trigonal C2 Ge2 Ta1 Ti3(0001) [P3m1] by ML-r2SCAN -> specific surface energy 2.39 J/m^2
tetragonal Li1 P1 Sc1(1 1 2) [P4/nmm] by ML-r²SCAN+rVV10 -> specific surface energy 1.04 J/m^2
amorphous Co83Y9Sr8 oxide by ML-r²SCAN+rVV10 (remark: a learned potential made the glass) -> per-atom formation energy -1.94 eV/atom
tetragonal Al8 Cd3 Sb16 W1 Zn4 [I-4] by ML-r²SCAN+rVV10 -> bulk elastic modulus 54 GPa
triclinic F6 Mg1 Sc1 [P-1] by ML-r²SCAN+U -> mh* 9.2 mₑ
tetragonal Ag2 Ge1 Pd1 Se4(1 2 2) [I-4] by ML-r2SCAN -> work function 5.49 eV
tetragonal Co3 Mn1 [I4/mmm] by ML-r2SCAN -> elastic shear modulus 96 GPa
InAs/MgSe0.25Te0.75 on CdSe0.6875Te0.3125(110) by ML-HSE06 + SOC (remark: this method failed a lab check) -> valence band offset (InAs relative to MgSe0.25Te0.75) 0.96 eV
Nb2Ga [P42/mnm] by ML-r²SCAN, quasi-harmonic to first order -> average linear CTE at 300 K (r2SCAN) 7.3 ×10⁻⁶ K⁻¹
rhombohedral germanium [R-3m], dilute limit of Zn doping by ML-r²SCAN+rVV10 -> solution energy E_sol (elemental solute reference) 0.73 eV
amorphous SiO2/HfO2 gate stack with 75% Ti–25% Tm oxide dipole layer by ML-r2SCAN (remark: a learned potential made the glass; this method failed a lab check; the HfO2 is largely crystalline) -> threshold-voltage change (ΔVTH) -0.074 V
monoclinic Bi1 In1 S3 [P2_1/m], cadmium on the indium site (Cd_In), defect formation energy minimized over growth conditions by ML-r²SCAN+rVV10 with HSE06 band edges (remark: further charges may be stable) -> midgap formation energy 0.29 eV
rhombohedral ordered Cd0.5Zn0.5Te [R3m], tellurium interstitial migration, path: the easiest by ML-r²SCAN+rVV10 on a learned potential's paths -> barrier height for migration 0.16 eV
GdB6 deposited on Si(001) by ML-r2SCAN -> interfacial energy σ 1.32 J/m^2
crystalline PtTiN2 on amorphous ZrO2 by ML-r2SCAN (remark: a learned potential made the glass) -> W_sep (unrelaxed) 2.28 J/m^2
orthorhombic potassium aluminate(1 0 1) [Pbca], from the bulk band edges by ML-r²SCAN+U -> IP 5.16 eV
ZrPdSn [F-43m], neutral Pd vacancy, Pd-rich by ML-r²SCAN+rVV10 -> defect formation energy 2.95 eV
ScB2 deposited on O-terminated diamond(111) by ML-r2SCAN -> interfacial energy σ -6.24 J/m^2
triclinic Cl2 Ge13 H10 O8 [P-1] by ML-r²SCAN+rVV10 -> mh* 2.83 mₑ
monoclinic Be3 Se5 Zn2(3 0 -1) [C2] by ML-r²SCAN+rVV10 -> IP 6.18 eV
monoclinic Al2O3(100)/CuGaSe2(101) junction by ML-r²SCAN+rVV10 (remark: this method failed a lab check) -> work of separation W_sep 0.28 J/m^2
monoclinic gallium(III) sulfide [Cc], magnesium on the gallium site (Mg_Ga) by ML-HSE06 (remark: further charges may be stable) -> acceptor level (0/-) above Ev 0.63 eV
SrMg(110)/Ba3MgNb2O9(11-20) stack by ML-r²SCAN+rVV10 with HSE06 band edges (remark: this method failed a lab check) -> electron Schottky barrier 0.11 eV
rhombohedral strontium phosphate [R-3m] by ML-DD-r²SCANH with spin-orbit coupling -> predicted band gap Eg 9.47 eV